Approximate values: calculated results with some random noise added.

Method: approximate HSE06; property: electron barrier from GaAs into In₀.₂₅Ga₀.₇₅As; structure: the interface between In₀.₂₅Ga₀.₇₅As and the GaAs(001) substrate; value: about -0.3 eV.
The lowest energy found relative to the nearest-neighbour configuration for defects 4.8 Å apart in charge state +2 that approximate r2SCAN assigns to a Si_In-Te_As pair in CuAu-I ordered InGaAs₂ (P-4m2, #115, ordered alloy phase) is -0.2 eV.
Density functional theory with approximate r2SCAN puts the impurity transfer energy from bulk GaAs to bulk Al₀.₂₅Ga₀.₇₅As for Fe replacing Al or Ga at the interface of Al₀.₂₅Ga₀.₇₅As grown on GaAs(001) (1.56×10¹⁴ atoms/cm²) at -0.10 eV.
The E_m in the (1 1 1) plane that approximate r2SCAN assigns to diffusion of interstitial arsenic in CaF₂ (calcium fluoride) (Fm-3m, #225, fluorite-type, charge state -1) is 0.29 eV.
The approximate HSE06 + SOC prediction for the hole barrier from AlAs₀.₈₇₅Sb₀.₁₂₅ into In₀.₁₂₅Al₀.₈₇₅As of the interface of AlSb₀.₁₂₅As₀.₈₇₅ with Al₀.₈₇₅In₀.₁₂₅As grown on GaP₀.₅₆₂₅Sb₀.₄₃₇₅(001) is about 0.23 eV.
